Machine-learning estimates, not calculations

{"formula": "K(111) with an In(101) overlayer", "xc": "estimated r2SCAN+rVV10", "ideal work of separation (W_sep) [J/m2]": 0.71}
{"formula": "I-4 ZnIn2Te4(100) on P63cm GdInO3(10-10)", "xc": "estimated r2SCAN+rVV10", "ideal work of separation (W_sep) [J/m2]": 0.82}
{"formula": "hexagonal Co(10-10) with a Bi(01-12) overlayer", "xc": "estimated r2SCAN+rVV10", "ideal work of separation (W_sep) [J/m2]": 2.39}
{"formula": "I-42m Cu2CdSnS4(103) on Fm-3m AgCl(110)", "xc": "estimated r2SCAN+rVV10", "ideal work of separation (W_sep) [J/m2]": 0.8}
{"formula": "body-centered cubic W(110) with a PtGe(011) overlayer", "xc": "estimated r2SCAN+rVV10", "ideal work of separation (W_sep) [J/m2]": 3.51}
{"formula": "Ce(111)/W2B(101)", "xc": "estimated r2SCAN+rVV10", "remark": "this method has passed no lab check, and failed one on pairs that react", "separation work [J/m2]": 4}
{"formula": "MoSi2(001) with a SrPd5(10-10) overlayer", "xc": "estimated r2SCAN+rVV10", "ideal work of separation (W_sep) [J/m2]": 4.12}
{"formula": "Cu(001)/WB(110)", "xc": "estimated r2SCAN+rVV10", "remark": "this method has passed no lab check, and failed one on pairs that react", "separation work [J/m2]": 3.21}
{"formula": "R-3m Bi4Se3(0001) on I222 Ag2BaSnSe4(010)", "xc": "estimated r2SCAN+rVV10", "remark": "this method failed a lab check: work of separation", "ideal work of separation (W_sep) [J/m2]": 0.32}
{"formula": "P63/mmc Ti(10-11) on Pmmn RuB2(001)", "xc": "estimated r2SCAN+rVV10", "ideal work of separation (W_sep) [J/m2]": 5.62}
{"formula": "P4/nmm BiOBr(001) on R-3c ScBO3(10-14)", "xc": "estimated r2SCAN+rVV10", "ideal work of separation (W_sep) [J/m2]": 0.32}
{"formula": "P42/mnm CoGa3(100) on R-3m AgScO2(01-12)", "xc": "estimated r2SCAN+rVV10", "remark": "this method failed a lab check: work of separation", "ideal work of separation (W_sep) [J/m2]": 1.25}
{"formula": "R-3m KLaO2(10-14) on Pnma BaI2(100)", "xc": "estimated r2SCAN+rVV10", "ideal work of separation (W_sep) [J/m2]": 0.33}
{"formula": "CoAl2O4(110) with a Cu2O(110) overlayer", "xc": "estimated r2SCAN+rVV10", "ideal work of separation (W_sep) [J/m2]": 1.66}
{"formula": "P63/mmc Ru2B3(10-12) on Pm-3m SrHg(100)", "xc": "estimated r2SCAN+rVV10", "ideal work of separation (W_sep) [J/m2]": 2.56}
{"formula": "P4/nmm BiOCl(001) on F-43m TiNiSn(100)", "xc": "estimated r2SCAN+rVV10", "ideal work of separation (W_sep) [J/m2]": 0.6}
{"formula": "Fm-3m Ni(110) on Fm-3m CaO(100)", "xc": "estimated r2SCAN+rVV10", "remark": "this method failed a lab check: work of separation", "ideal work of separation (W_sep) [J/m2]": 1.01}
{"formula": "NbSe2(0001) with an YPt2(111) overlayer", "xc": "estimated r2SCAN+rVV10", "ideal work of separation (W_sep) [J/m2]": 2.08}
{"formula": "P42/mnm RuO2(110) on Pm-3m TmTl(111)", "xc": "estimated r2SCAN+rVV10", "ideal work of separation (W_sep) [J/m2]": 4.22}
{"formula": "ZnTe(100) with a Ta5N6(0001) overlayer", "xc": "estimated r2SCAN+rVV10", "remark": "this method failed a lab check: work of separation", "ideal work of separation (W_sep) [J/m2]": 1.99}
{"formula": "Hf3Al3C5(0001) with a MoP2(111) overlayer", "xc": "estimated r2SCAN+rVV10", "ideal work of separation (W_sep) [J/m2]": 2.74}
{"formula": "Fm-3m PbS(111) on Pnma SrV2O6(100)", "xc": "estimated r2SCAN+rVV10", "ideal work of separation (W_sep) [J/m2]": 0.34}
{"formula": "ZrSe3(001) with an YNiSb(110) overlayer", "xc": "estimated r2SCAN+rVV10", "ideal work of separation (W_sep) [J/m2]": 1.16}
{"formula": "Cd(10-10) with a hexagonal YSi2(10-10) overlayer", "xc": "estimated r2SCAN+rVV10", "ideal work of separation (W_sep) [J/m2]": 1.25}